Machine-learning estimates, not calculations

Q: What does ML-estimated r²SCAN+rVV10 give for a PdHg(101)/Ti2AlN(0001) stack?
A: The interfacial work of separation is 3.87 J/m².

Q: What does ML-estimated r²SCAN+rVV10 give for a LiC(101)/Li2S(110) stack?
A: The interfacial work of separation is 0.48 J/m².

Task: estimate the ML-estimated r²SCAN+rVV10 result for a Sc2C(0001)/Y3Ge5(001) stack.
Answer: interfacial work of separation 2.74 J/m²

Task: estimate the ML-estimated r²SCAN+rVV10 result for a Nb(100)/KI(100) stack (remark: this method failed a lab check: work of separation).
Answer: interfacial work of separation 0.55 J/m²

Q: What does ML-estimated r²SCAN+rVV10 give for P6/mmm LaCu2(0001) on Pm-3m LaPd3(111)?
A: The interfacial work of separation is 2.51 J/m².

Q: What does ML-estimated r²SCAN+rVV10 give for a Ni(001)/YAlO3(100) (orthorhombic perovskite type) stack (remark: this method failed a lab check: a work of adhesion's change between two substrates)?
A: The interfacial work of separation is 1.81 J/m².

Task: estimate the ML-estimated r²SCAN+rVV10 result for an AgMg(110)/Li-terminated LiAlO2(101) (γ-LiAlO2 type) stack (remark: this method failed a lab check: a work of adhesion's change between two substrates).
Answer: interfacial work of separation 0.73 J/m²

Q: What does ML-estimated r²SCAN+rVV10 give for a Bi(01-12)/Zr3O(10-11) stack?
A: The interfacial work of separation is 2.28 J/m².

Q: What does ML-estimated r²SCAN+rVV10 give for a NbIr(110)/SrO2(001) stack (remark: this method failed a lab check: work of separation)?
A: The interfacial work of separation is 4.77 J/m².

Q: What does ML-estimated r²SCAN+rVV10 give for a LaYO3(100)/CaZrO3(010) stack?
A: The interfacial work of separation is 1.51 J/m².

Task: estimate the ML-estimated r²SCAN+rVV10 result for a SnF3(100)/HfS2(0001) stack.
Answer: interfacial work of separation 0.17 J/m²

Q: What does ML-estimated r²SCAN+rVV10 give for an YAg(111)/In2Ge2O7(010) stack (remark: this method failed a lab check: work of separation)?
A: The interfacial work of separation is 3.13 J/m².

Q: What does ML-estimated r²SCAN+rVV10 give for an Al(100)/ScPd3(110) stack?
A: The interfacial work of separation is 4.16 J/m².

Task: estimate the ML-estimated r²SCAN+rVV10 result for an IrO2(110)/RbBr(110) stack (remark: this method failed a lab check: work of separation).
Answer: interfacial work of separation 0.96 J/m²

Q: What does ML-estimated r²SCAN+rVV10 give for a Ta2Si(112)/YZn(110) stack?
A: The interfacial work of separation is 3.24 J/m².

Q: What does ML-estimated r²SCAN+rVV10 give for a ZrIr3(100)/MgAu(111) stack?
A: The interfacial work of separation is 3.5 J/m².

Task: estimate the ML-estimated r²SCAN+rVV10 result for a Pd(001)/TiO2(001) (anatase structure) stack (remark: this method failed a lab check: a work of adhesion's change between two substrates).
Answer: interfacial work of separation 1.39 J/m²

Q: What does ML-estimated r²SCAN+rVV10 give for Fm-3m Al(111) on Cmcm YSi(001)?
A: The interfacial work of separation is 1.71 J/m².

Q: What does ML-estimated r²SCAN+rVV10 give for P63/mmc AlTi4N3(0001) on P4/nmm BiOF(001) (remark: this method failed a lab check: work of separation)?
A: The interfacial work of separation is 2.42 J/m².

Q: What does ML-estimated r²SCAN+rVV10 give for a Pd4S(100)/trigonal Si3N4(10-10) stack (remark: this method failed a lab check: work of separation)?
A: The interfacial work of separation is 2.36 J/m².

Task: estimate the ML-estimated r²SCAN+rVV10 result for a Ti3AlC2(0001)/monoclinic BiVO4(11-1) stack (remark: this method failed a lab check: work of separation).
Answer: interfacial work of separation 3.5 J/m²

Task: estimate the ML-estimated r²SCAN+rVV10 result for an Al(110)/CeO2(110) stack (remark: this method failed a lab check: work of separation).
Answer: interfacial work of separation 2.49 J/m²

Task: estimate the ML-estimated r²SCAN+rVV10 result for a Pd2B(110)/Cu2ZnSiS4(010) stack (remark: this method failed a lab check: work of separation).
Answer: interfacial work of separation 0.99 J/m²

Q: What does ML-estimated r²SCAN+rVV10 give for a Co2AlSi2(0001)/CrSb(10-10) stack?
A: The interfacial work of separation is 1.84 J/m².